At the ML-r2SCAN+rVV10 level, a film of hexagonal boron nitride (0001) on PdP2O6 (010), lattice match 2 (remark: this method failed a lab check) shows an interface separation energy of 0.2 J/m².